Learned estimates of DFT results (not first-principles results).

wurtzite-type BeO(10−10) with an Au(001) overlayer; ML-r2SCAN+rVV10 with HSE06 band edges; Φ$_{Bn}$: 5.81 eV
valentinite-type Sb$_2$O$_3$(100) with a Ti(0001) overlayer; ML-r2SCAN+rVV10 with HSE06 band edges; Φ$_{Bn}$: 1.02 eV
orthorhombic perovskite-type CaSnO$_3$(001) with a Cu$_3$Au(111) overlayer; ML-r2SCAN+rVV10 with HSE06 band edges; Φ$_{Bn}$: 0.95 eV
rock salt-type NaCl(001) with a Pb(001) overlayer; ML-r2SCAN+rVV10 with HSE06 band edges; Φ$_{Bn}$: 2.87 eV
rock salt-type LiCl(110) with a Pt(001) overlayer; ML-r2SCAN+rVV10 with HSE06 band edges; Φ$_{Bn}$: 4.41 eV
Cd(0001) on B2O3(01−11) (trigonal boria structure); ML-r2SCAN+rVV10 with HSE06 band edges; Φ$_{Bn}$: 2.60 eV
scheelite-type SrMoO$_4$(112) with a Sb(0001) overlayer; ML-r2SCAN+rVV10 with HSE06 band edges; Φ$_{Bn}$: 1.27 eV
Al(111) on SrHfO3(001) (orthorhombic perovskite structure); ML-r2SCAN+rVV10 with HSE06 band edges; Φ$_{Bn}$: 1.36 eV
rutile-type MgF$_2$(101) with an Au(001) overlayer; ML-r2SCAN+rVV10 with HSE06 band edges; Φ$_{Bn}$: 3.82 eV
β-NaFeO2-type MgSiN$_2$(100) with a Sn(100) overlayer; ML-r2SCAN+rVV10 with HSE06 band edges; Φ$_{Bn}$: 3.16 eV
B-type pentoxide-type Nb$_2$O$_5$(100) with an Au(001) overlayer; ML-r2SCAN+rVV10 with HSE06 band edges; Φ$_{Bn}$: 0.42 eV
spinel-type ZnGa$_2$O$_4$(001) with an Au(001) overlayer; ML-r2SCAN+rVV10 with HSE06 band edges; Φ$_{Bn}$: 1.55 eV